compound, symmetry, case, functional, remark, result
TlGa11As12(001) surface, P4/mnc, -, ML-DFT (r2SCAN), -, ionization potential 4.77 eV
Dy4HgSe2, R-3m, -, ML-r2SCAN+rVV10, 4f levels left out, estimated band gap 0.00 eV
Li2Ta29Al8Ir35, Im-3m, "Ir and Ta on each other's sites, charge: 0", ML-DFT (r2SCAN), -, energy to exchange two nearby atoms 0.81 eV
C13H19NO4S, P21, -, ML-DFT (r2SCAN), -, mean linear thermal expansion at 300 K 24.8 ppm/K
Cs2GaCl6, I4/mmm, -, ML-r2SCAN+rVV10, -, energy of formation -1.71 eV per atom
SnO2, P42/mnm, Pd on O's site, ML-r2SCAN with HSE06 band edges, further charges may be stable, transition level above valence band (0/-1) 2.85 eV
amorphous Zr55Ti40Nb5 oxide, -, -, ML-DFT (r2SCAN), a learned potential made the glass, static dielectric constant 25.9
Ga2O3, Ia-3, "H on O's site, in the growth that favours it most", ML-r2SCAN with HSE06 band edges, further charges may be stable, formation energy with Fermi level in mid gap 0.20 eV